Estimates, from a fitted model

# ML-estimated dielectric constant; ML-estimated shear modulus G [GPa]; ML-estimated band gap [eV]
AlSe4Ta: 18 20.7 1.1
BaTeWO6: 16 26.5 3.9
Tm3Nb3H4O14: 18 57 4.2
Ca4GdLa3O10: 24 59 5.5
Sr2LaVO6: 16 38.0 3.2
EuSnTaO6: 21 78 3.6
Bi0.21O4VY0.79: 16 44.6 3.0
Na2Ca2S3O12: 7.3 24.7 7.5
La6Si2CuNi5O19: 19 63 2.5
TlRhF6: 6.6 21.1 2.7
palladium(IV) chloride: 5.0 7.8 1.4
P21/c BeAlGeO4(OH): 7.2 87 6.4
BaMo0.99W0.01O4: 9 26.4 4.4
Rb4SrMo2O9: 7.9 15.8 4.5
NaGdTiO4: 31 61 4.0
SmNbCu2S6: 15 27.7 1.3
PrDy3Mo3IrO14: 17 60 1.1
ScSbS4: 21 19.8 1.7
NbS2F: 26 25.0 1.4
Ca2TiSi2O8: 20 41.7 4.6
Ca2TmTa0.2Nb0.8Ce0.018O6.04: 26 79 4.0
CeZrTaBeO7: 23 74 2.8
Br7Cd2Cs2Rb: 7.6 7.4 3.9
Co0.28Ca0.72CuO2: 13 39.3 1.4
Sr3Ta10Zn2O30: 35 56 4.2
Fe0.33Mg0.67Sb2O4: 12 26.1 2.1
Nb2AsO6: 42 55 2.5
Cd0.2Hg0.8I2: 10 6.3 2.6
NaSbMo2O8: 18 21.8 3.1
Mo3I8: 6.6 8.0 1.7
Nd1.99Y0.01O3: 21 48.5 4.8
Ba0.9Zn0.1As2: 17 22.2 0.78